AlAs [F-43m, no. 216], O substitutional on As
functional: ML-r²SCAN with HSE06 band edges
remark: further charges may be stable
ε(0/+1) − Ev: 0.88 eV

ordered In0.25Ga0.75N [Cm, no. 8], interstitial H atom
functional: ML-DD-RSH-CAM
remark: further charges may be stable
ε(0/+1) − Ev: 2.41 eV